Surrogate-model predictions for known or invented materials (not calculations).

- LaPtGe$_{2}$ in Cmcm: ML-PBEsol + SOC phonon-limited resistivity at 300 K 29 μΩ cm